Estimated by a model fitted to DFT

estimated r2SCAN+rVV10 predicts that RbF(100) (Fm-3m)/Ca3WO6(001) (P2_1/c) has an ideal work of separation of 1.1 J/m².